Estimates, from a fitted model

# ML-estimated volume per atom [Å³]; ML-estimated heat conductivity [W/(m K)]
YbErGe (ytterbium erbium germanide) = 24.8 2.50
CaSi2Fe2O8 = 11.95 4.00
Bi2Se2O9 = 14.11 1.51
Cl4HgS2Y2 (I4/mmm) = 26.4 1.21
GeH8MgNi = 9.54 2.63
CsMnTa3HO10 = 13.46 1.69
Ho-Cd-Cu compound HoCdCu = 20.8 21.9
CaSrTa2O7 (calcium strontium tantalum oxide) = 13.43 1.52
DyTiNbO6 (dysprosium titanium niobium oxide) = 12.03 2.21
CrF6 = 13.44 1.57
C8H4S6Nb = 16.20 2.96
K3BrV4N4O2 = 16.70 3.05
Tm2V2SO10 = 12.26 2.53
K2BaAl4Si4O16 (Iba2) = 14.41 2.01
CeCd3SeI7 = 37.3 0.499
GaH2Pb2I3O2 (Fddd) = 24.8 0.75